Estimates from a network trained on simulations for known or invented materials (not calculations)

1. Fr7Fe16NiBr49Cl6 (Cc): ML-r2SCAN+U energy advantage of parallel spin alignment over the best alternative arrangement -54 meV per magnetic atom
2. ordered Ba₀.₂₅Sr₀.₇₅HCl₂ (Pnnm): ML-hybrid DFT (HSE06) predicted min. direct gap (incl. SOC) 6.59 eV